Surrogate-model predictions (not first-principles results)

Within ML-DFT-HSE06, calcium vanadium oxide (CaV2O6) [C2/c] is found to have a high-frequency dielectric constant of 3.04. Within ML-DFT-r2SCAN, HfSi2S6 [P-31m] is found to have an ε_∞ (r2SCAN) of 6.89. sodium nickel chloride (Na2NiCl4) [Pbam] was studied in ML-DFT-HSE06, where its high-frequency dielectric constant equals 2.86. TlSbTe2 [Cmce] was studied in ML-DFT-r2SCAN, where its high-frequency dielectric constant equals 23.8. B2S3 [R3] was studied in ML-r2SCAN and r2SCAN+rVV10, where its high-frequency dielectric constant equals 4.56. lanthanum scandium sulfide (LaSc3S6) [P2_1/m] was studied in ML-DFT-r2SCAN, where its high-frequency dielectric constant equals 7.44. Within ML-HSEsol, MgSnMo2O9 [P63mc] is found to have a high-frequency dielectric constant of 3.07. Mo4Mn13Sb2Si2O28 [C2/m] was studied in ML-DFT-HSE06, where its high-frequency dielectric constant equals 4.30. rubidium scandium selenide (RbScSe2) [I4/mcm] was studied in ML-DFT-HSE06, where its high-frequency dielectric constant equals 4.41. PbOHCl [Pnma] was studied in ML-DFT-r2SCAN, where its high-frequency dielectric constant equals 4.27. Within ML-PBEsol+U, 6H-Ru2InBa3O9 is found to have a high-frequency dielectric constant of 7.36. Ag8Cd4Si4Te7Se8S [P1] was studied in ML-DFT-r2SCAN, where its ε_∞ (r2SCAN) equals 7.88. Within ML-DFT-r2SCAN, Mg2GeO4 [Imma] is found to have an ε_∞ (r2SCAN) of 3.20. NaCa3RhO6 [R-3c] was studied in ML-DFT-r2SCAN, where its ε_∞ (r2SCAN) equals 7.37. NiNa4Ge4O6 [F-43m] was studied in ML-DFT-r2SCAN, where its high-frequency dielectric constant equals 5.69. Within ML-DFT-HSE06, cadmium nickel hafnium oxide (CdNiHf2O7) [Cmcm] is found to have a high-frequency dielectric constant of 6.18. Within ML-DFT-r2SCAN, Na3GeSe3 [F222] is found to have an ε_∞ (r2SCAN) of 4.69. Within ML-DFT-r2SCAN, Ag2NbTa2LiS15 [Pc] is found to have an ε_∞ (r2SCAN) of 6.61. Within ML-r2SCAN and HSE06, strontium copper fluoride (Sr3Cu2F12) [Ia-3d] is found to have a high-frequency dielectric constant of 2.39. calcium vanadium oxide (CaVO3) [R-3] was studied in ML-DFT-r2SCAN, where its ε_∞ (r2SCAN) equals 5.42. Within ML-DFT-HSE06, CuCa2TeO6 [P1] is found to have a high-frequency dielectric constant of 3.67. Within ML-DFT-HSE06, ScGeVO6 [P4_2nm] is found to have a high-frequency dielectric constant of 5.63. Within ML-DFT-HSE06, Zr2Si3TeO12 [Cc] is found to have a high-frequency dielectric constant of 3.39. Within ML-r2SCAN and HSE06, Tl2PbF7 [C2/c] is found to have a high-frequency dielectric constant of 3.40.